Approximate values from a learned model for known or invented materials (not first-principles results).

Task: estimate the ML-DD-RSH-CAM result for a tellurium vacancy (V_{Te}) in BiGaTe (space group Cm) (remark: further charges may be stable).
Answer: (0/-) acceptor level above the valence band 1.11 eV

Task: estimate the ML-r²SCAN with HSE06 band edges result for Ni on Sn's site in BeSnAsP (space group I212121) (remark: further charges may be stable).
Answer: (0/-) acceptor level above the valence band 0.36 eV

Task: estimate the ML-HSE06 result for sulfur on the oxygen site (S_{O}) in β-Ba2TiO4 (remark: further charges may be stable).
Answer: (0/-) acceptor level above the valence band 5.20 eV

Q: What does ML-r²SCAN with HSE06 band edges give for aluminum on the hafnium site (Al_{Hf}) in HfSnO4 (space group Cmmm) (remark: further charges may be stable)?
A: The (0/-) acceptor level above the valence band is 0.99 eV.

Task: estimate the ML-r²SCAN+rVV10 with HSE06 band edges result for indium on the tin site (In_{Sn}) in SnS2 (space group P63mc) (remark: further charges may be stable).
Answer: (0/-) acceptor level above the valence band 0.69 eV

Task: estimate the ML-r²SCAN+rVV10 with HSE06 band edges result for antimony on the selenium site (Sb_{Se}) in CsSnSe3 (space group P-1) (remark: further charges may be stable).
Answer: (0/-) acceptor level above the valence band 1.46 eV

Q: What does ML-HSE06 give for Cu on Hf's site in LiCu3HfSe4 (space group P-43m) (remark: further charges may be stable)?
A: The (0/-) acceptor level above the valence band is 0.66 eV.

Task: estimate the ML-HSE06 result for Br on S's site in Al4C2SeS (space group I-4) (remark: further charges may be stable).
Answer: (0/-) acceptor level above the valence band 2.72 eV

Task: estimate the ML-HSE06 result for potassium on the barium site (K_{Ba}) in ordered Ba3Mg0.5Zn0.5Te2S2 (space group C2/m) (remark: further charges may be stable).
Answer: (0/-) acceptor level above the valence band 0.24 eV

Task: estimate the ML-r²SCAN+rVV10 with HSE06 band edges result for nitrogen on the tellurium site (N_{Te}) in ordered ZnTe0.25Se0.75 (space group P-43m) (remark: further charges may be stable).
Answer: (0/-) acceptor level above the valence band 0.07 eV

Q: What does ML-HSE06 give for phosphorus on the sulfur site (P_{S}) in InS (space group R-3m) (remark: further charges may be stable)?
A: The (0/-) acceptor level above the valence band is 0.40 eV.

Q: What does ML-r²SCAN with HSE06 band edges give for interstitial aluminum (Al_{i}) in Sr9CaTa3Al3O22 (space group P1) (remark: further charges may be stable)?
A: The (0/-) acceptor level above the valence band is 4.83 eV.

Task: estimate the ML-HSE06 result for iron on the zinc site (Fe_{Zn}) in ordered ZnTe0.5S0.5 (space group I-42d) (remark: further charges may be stable).
Answer: (0/-) acceptor level above the valence band 2.13 eV

Task: estimate the ML-DD-RSH-CAM result for a phosphorus vacancy (V_{P}) in ordered ZnSnAs1.5P0.5 (space group C2) (remark: further charges may be stable).
Answer: (0/-) acceptor level above the valence band 0.66 eV

Task: estimate the ML-HSE06 result for manganese on the tungsten site (Mn_{W}) in WSe2 (space group P63/mmc) (remark: further charges may be stable).
Answer: (0/-) acceptor level above the valence band 0.77 eV

Task: estimate the ML-r²SCAN with HSE06 band edges result for Ta vacancy in GdTaO4 (space group C2/c) (remark: further charges may be stable).
Answer: (0/-) acceptor level above the valence band 2.02 eV

Task: estimate the ML-HSE06 result for carbon on the nitrogen site (C_{N}) in ordered Ga0.25Al0.75N (space group P-43m) (remark: further charges may be stable).
Answer: (0/-) acceptor level above the valence band 1.71 eV

Q: What does ML-HSE06 give for nitrogen on the selenium site (N_{Se}) in ordered Sr0.5Ca0.5Se (space group P4/nmm) (remark: further charges may be stable)?
A: The (0/-) acceptor level above the valence band is 1.28 eV.

Q: What does ML-r²SCAN with HSE06 band edges give for terbium on the zirconium site (Tb_{Zr}) in Zr2N2Se (space group P63/mmc) (remark: further charges may be stable; 4f levels left out)?
A: The (0/-) acceptor level above the valence band is 0.01 eV.

Task: estimate the ML-r²SCAN+rVV10 with HSE06 band edges result for Nb on Mo's site in MoSeS (space group P-3m1) (remark: further charges may be stable).
Answer: (0/-) acceptor level above the valence band 0.07 eV

Q: What does ML-r²SCAN with HSE06 band edges give for nitrogen on the arsenic site (N_{As}) in ordered ZnSiAs0.5P1.5 (space group C2) (remark: further charges may be stable)?
A: The (0/-) acceptor level above the valence band is 1.75 eV.

Q: What does ML-r²SCAN with HSE06 band edges give for interstitial oxygen (O_{i}) in Li4SnO4 (space group P-1) (remark: further charges may be stable)?
A: The (0/-) acceptor level above the valence band is 2.81 eV.

Task: estimate the ML-r²SCAN with HSE06 band edges result for tellurium on the lutetium site (Te_{Lu}) in Lu2Te3 (space group Fddd) (remark: further charges may be stable).
Answer: (0/-) acceptor level above the valence band 0.66 eV

Q: What does ML-HSE06 give for N on Te's site in Cu2ZnSiTeS3 (space group Cm) (remark: further charges may be stable)?
A: The (0/-) acceptor level above the valence band is 0.06 eV.

Task: estimate the ML-HSE06 result for nitrogen on the oxygen site (N_{O}) in MgSiO3 (space group C2/c) (remark: further charges may be stable).
Answer: (0/-) acceptor level above the valence band 2.52 eV

Task: estimate the ML-HSE06 result for Se on Te's site in LiCuMg2Te3 (space group P-1) (remark: further charges may be stable).
Answer: (0/-) acceptor level above the valence band 2.54 eV

Q: What does ML-r²SCAN with HSE06 band edges give for arsenic on the oxygen site (As_{O}) in Rb2Li14Pb3O14 (space group Immm) (remark: further charges may be stable)?
A: The (0/-) acceptor level above the valence band is 2.55 eV.

Task: estimate the ML-r²SCAN with HSE06 band edges result for Ga on Sn's site in AgGaSnO4 (space group I-4) (remark: further charges may be stable).
Answer: (0/-) acceptor level above the valence band 1.26 eV

Task: estimate the ML-HSE06 result for Nb on Y's site in YNbO4 (space group Pbcn) (remark: further charges may be stable).
Answer: (0/-) acceptor level above the valence band 4.59 eV

Q: What does ML-HSE06 give for a vanadium vacancy (Vac_{V}) in GaTa2V2Se8 (space group Imm2) (remark: further charges may be stable)?
A: The (0/-) acceptor level above the valence band is 0.41 eV.

Q: What does ML-r²SCAN with HSE06 band edges give for a potassium vacancy (V_{K}) in KCuSnTe2 (space group Pnma) (remark: further charges may be stable)?
A: The (0/-) acceptor level above the valence band is 0.01 eV.

Q: What does ML-r²SCAN with HSE06 band edges give for carbon on the phosphorus site (C_{P}) in SrGe2P2 (space group P42mc) (remark: further charges may be stable)?
A: The (0/-) acceptor level above the valence band is 0.12 eV.